crystal & method & remark & n-type SBH [eV] \\
\hline
B$_{27}$-TiB(001) contact on triclinic CaGe$_2$O$_5$(10$\bar{1}$), coincidence cell 2 & ML-r²SCAN+rVV10 with HSE06 band edges & this method failed a lab check & 0.78 \\
I41md NbAs(001) on P4/nmm CaHBr(001) & ML-r²SCAN+rVV10 with HSE06 band edges & this method failed a lab check & 0.90 \\
bcc Na(100) contact on orthorhombic LaYO$_3$(100) & ML-r²SCAN+rVV10 with HSE06 band edges & this method failed a lab check & 1.98 \\
fcc Al(111) contact on cubic BaO(100), coincidence cell 2 & ML-r²SCAN+rVV10 with HSE06 band edges & this method failed a lab check & 0.32 \\
cubic ScS(100) contact on cubic BaS(100), coincidence cell 2 & ML-r²SCAN+rVV10 with HSE06 band edges & this method failed a lab check & 0.18 \\
P63/mmc ZrNi3(0001) on P31c Si3N4(10-10) & ML-r²SCAN+rVV10 with HSE06 band edges & this method failed a lab check & 4.09 \\
tetragonal TiAl$_3$(001) contact on cubic Cu$_3$TaS$_4$(110) & ML-r²SCAN+rVV10 with HSE06 band edges & this method failed a lab check & 1.12 \\
P42/mnm MoO2(100) on R-3m Bi2Se3(0001) & ML-r²SCAN+rVV10 with HSE06 band edges & this method failed a lab check & 0.13 \\
monoclinic Ni$_3$Sn$_4$(001) contact on rhombohedral CuAlO$_2$(01$\bar{1}$2) & ML-r²SCAN+rVV10 with HSE06 band edges & this method failed a lab check & 1.49 \\
cubic LaH$_2$(110) contact on rhombohedral GaF$_3$(10$\bar{1}$4) & ML-r²SCAN+rVV10 with HSE06 band edges & this method failed a lab check & 0.51 \\
β-W(100) contact on rock-salt MgO(100) & ML-r²SCAN+rVV10 with HSE06 band edges & this method failed a lab check & 2.71 \\
orthorhombic Ti$_9$Se$_2$(100) contact on hexagonal ZnS(0001)A & ML-r²SCAN+rVV10 with HSE06 band edges & this method failed a lab check & 1.23 \\
tetragonal FePt(001) contact on rhombohedral Bi$_2$Te$_2$Se(0001) & ML-r²SCAN+rVV10 with HSE06 band edges & this method failed a lab check & -0.75 \\
tetragonal Ni$_3$P(110) contact on tetragonal Th$_2$N$_2$Te(103) & ML-r²SCAN+rVV10 with HSE06 band edges & this method failed a lab check & 1.30 \\
Pnma PtGe(011) on P4/nmm WO3(001) & ML-r²SCAN+rVV10 with HSE06 band edges & this method failed a lab check & -0.61 \\
Pm-3m TmIn3(100) on P4mm BaTiO3(100) & ML-r²SCAN+rVV10 with HSE06 band edges & this method failed a lab check; 4f levels left out & 0.08 \\
tetragonal Zr$_3$Te(110) contact on rhombohedral Bi$_2$Se$_3$(0001) & ML-r²SCAN+rVV10 with HSE06 band edges & this method failed a lab check & -0.49 \\
Fm-3m Ag(110) on Fm-3m CeO2(111), fit 3 & ML-r²SCAN+rVV10 with HSE06 band edges & this method failed a lab check & 0.69 \\
bcc Ta(100) contact on monoclinic SrBi$_2$O$_4$(100) & ML-r²SCAN+rVV10 with HSE06 band edges & this method failed a lab check & 0.37 \\
orthorhombic Cu$_2$GeTe$_3$(010) contact on monoclinic AlNbO$_4$(001) & ML-r²SCAN+rVV10 with HSE06 band edges & this method failed a lab check & 1.11 \\
cubic RuAl(100) contact on chalcopyrite AgInTe$_2$(001) & ML-r²SCAN+rVV10 with HSE06 band edges & this method failed a lab check & 0.33 \\
Pm-3m ZrIr3(100) on Fm-3m GeTe(100) & ML-r²SCAN+rVV10 with HSE06 band edges & this method failed a lab check & 0.39 \\
Fm-3m Pt(111) on Pm-3m Ca3SnO(100) & ML-r²SCAN+rVV10 with HSE06 band edges & this method failed a lab check & 0.83 \\
P63/mmc NbSe2(0001) on Fm-3m K2Te(111) & ML-r²SCAN+rVV10 with HSE06 band edges & this method failed a lab check & 2.48 \\